Mg3Ga2 [P4/mbm, no. 127], (211)-oriented surface
functional: ML-r2SCAN meta-GGA
workfunction: 3.84 eV

Pnma GeS(100)/Pbcn CaNb2O6(100)
functional: ML-r2SCAN+rVV10 with HSE06 band edges
hole barrier from the film into the substrate: 1.56 eV

amorphous Si44Al30Y26 oxynitride with 18% N
functional: ML-r2SCAN with HSE06's shift
remark: a learned potential made the glass; this method failed a lab check
predicted Eg (Tauc): 5.21 eV

La4CuZn [P4/mcc]
functional: ML-r2SCAN meta-GGA
E_f: -0.14 eV atom⁻¹

Al0.8125Ga0.1875P/Al0.875Ga0.125P on GaAs(001)
functional: ML-HSE06 + SOC
remark: this method failed a lab check
electron barrier from the first layer into the second layer: -0.03 eV

Tl2SiO3 [Cmcm, no. 63]
functional: ML-r2SCAN meta-GGA
predicted bandgap: 2.36 eV

InAlS3 [Cc, no. 9], at 300 kelvin
functional: ML-r2SCAN+rVV10
κL (isotopically pure): 4.2 W/mK

Pbam Bi2Al4O9(010)/Pna21 ZnSiN2(100)
functional: ML-r2SCAN+rVV10 with HSE06 band edges
hole barrier from the film into the substrate: -0.80 eV

ScCu4Zn2 [I4/mmm, no. 139]
functional: ML-r2SCAN meta-GGA
B0: 126 GPa

Sc2ZnFe [P4/mmm, no. 123]
functional: ML-r2SCAN meta-GGA
E_f: -0.18 eV atom⁻¹

LiCd2InS4 [Cm]
functional: ML-r2SCAN meta-GGA
predicted bandgap: 1.62 eV

1L-BiOCl on a Mg(0001) electrode
functional: ML-r2SCAN+rVV10
rigid work of separation: 0.33 J/m^2

C10Ge12La2O16 [P21/c, no. 14], vacant Ge site (VGe)
functional: ML-r2SCAN+rVV10 with HSE06 band edges
remark: further charges may be stable
trap level Et − Ev (-/0): 0.83 eV

K3TlTh2Se6 [C2/m, no. 12]
functional: ML-r2SCAN+rVV10
B0: 33.9 GPa

AlAsSb (Sb fraction 0.875)/GaAsSb (Sb fraction 0.9375) heterojunction, (001) orientation, at the in-plane lattice constant of GaAs
functional: ML-HSE06 + SOC
remark: this method failed a lab check
hole barrier from the first layer into the second layer: -0.52 eV

Zr3Ru4Bi [P4/mmm, no. 123], (102)-oriented surface
functional: ML-RPBE
ΔE_ads(CO) at the RPBE level: -2.08 eV

SrCa5S6 [C2/m, no. 12]
functional: ML-r2SCAN, without spin-orbit coupling, averaged at 300 K, over all directions
average effective mass of holes: 0.87 m_0

Hf26Ta4Cr2C19N13 [P4/mmm, no. 123]
functional: ML-r2SCAN meta-GGA
B0: 267 GPa

In3Al3TeSe5Cl6 [P1, no. 1]
functional: ML-HSE06 hybrid DFT
predicted bandgap: 3.04 eV

Ti2Ga3/InGaP2(001)
functional: ML-r2SCAN with HSE06 band edges
remark: this method failed a lab check
n-type Schottky barrier height: 0.75 eV

1L-GeS on a NiSi2(110) electrode
functional: ML-r2SCAN+rVV10
rigid work of separation: 0.62 J/m^2

Hf3SnO8 [P2, no. 3], C substituting for O (CO)
functional: ML-HSE06 hybrid DFT
remark: further charges may be stable
trap level Et − Ev (0/+): 3.09 eV

amorphous Al47B34Si19 oxynitride with 51% N
functional: ML-r2SCAN+rVV10
remark: a learned potential made the glass
modulus of elasticity: 157 GPa

P63mc MgTe(11-20)/Fd-3m C(111) interface
functional: ML-r2SCAN+rVV10
remark: this method failed a lab check
work of separation W_sep: 2.19 J/m^2